compound; symmetry; system; functional; remark; result
GeS2 (germanium disulfide); I41/acd, no. 142; antimony atom occupying a germanium lattice site (Sb_Ge); ML-DD-RSH-CAM; further charges may be stable; donor level (+/0) above Ev 2.30 eV
ScTiH4; R-3m; -; ML-r²SCAN+rVV10; -; compression modulus 121 GPa
K(110) on TiC(110) (rock salt structure); -; -; ML-r²SCAN+rVV10; this method failed a lab check; work of separation W_sep 1.25 J/m^2
amorphous La0.43Hf0.38Ta0.19O1.88; -; -; ML-r²SCAN+rVV10; a learned potential made the glass; E-modulus 102 GPa